ML estimates for real and hypothetical materials (not calculations):

With ML-r²SCAN+rVV10 with HSE06 band edges, we obtain for R-3m B6As(10-11) on I4/mmm K2HgO2(110) a valence offset (film less substrate) of 1.10 eV.
With ML-r²SCAN+rVV10 with HSE06 band edges, we obtain for a ZrGeO4(001)/Bi2O2Se(101) junction a valence offset (film less substrate) of -3.59 eV.
With ML-r²SCAN+rVV10 with HSE06 band edges, we obtain for an AlN(0001)B/Li2O(111) junction a valence offset (film less substrate) of 0.42 eV.
With ML-r²SCAN+rVV10 with HSE06 band edges, we obtain for a CsAuCl3(112)/GaF3(10-14) junction a valence offset (film less substrate) of 5.25 eV.
Calculations on an AlSb(110)/Li2Te(111) junction with ML-r²SCAN+rVV10 with HSE06 band edges yield a valence offset (film less substrate) of 0.71 eV.
With ML-r²SCAN+rVV10 with HSE06 band edges, we obtain for an InGaSb2(100) [zincblende (110)]/BiSe2(10-1) junction a valence offset (film less substrate) of 0.64 eV.
With ML-r²SCAN+rVV10 with HSE06 band edges, we obtain for a RbHoS2(10-14)/Ga2AsP(100) [zincblende (110)] junction (remark: 4f levels left out) a valence offset (film less substrate) of -1.29 eV.
Calculations on a hexagonal CdS(0001)B/SiGe(110) junction with ML-r²SCAN+rVV10 with HSE06 band edges yield a valence offset (film less substrate) of -1.70 eV.
With ML-r²SCAN+rVV10 with HSE06 band edges, we obtain for a Ba2Bi2O5(100)/AlGaN2(010) [wurtzite (10-10)] junction a valence offset (film less substrate) of 0.20 eV.
Calculations on a K2SiF6(110)/FeSi(110) junction with ML-r²SCAN+rVV10 with HSE06 band edges yield a valence offset (film less substrate) of -5.70 eV.
Calculations on Fm-3m MgO(100) on Pnma Ca2GeO4(010), fit 2 with ML-r²SCAN+rVV10 with HSE06 band edges yield a valence offset (film less substrate) of 0.76 eV.
With ML-r²SCAN+rVV10 with HSE06 band edges, we obtain for a Ca2V2O7(101)/tetragonal PbTiO3(100) junction a valence offset (film less substrate) of -1.47 eV.